monoclinic Br6 Ge2 Mn1 [C2/m] / ML-r2SCAN / r²SCAN bandgap excluding SOC: 2.65 eV
monoclinic Ba1 S6 Ti1 V2 [P2] / ML-r2SCAN / vibrational contribution to the free energy at 100 K: 36.9 meV per atom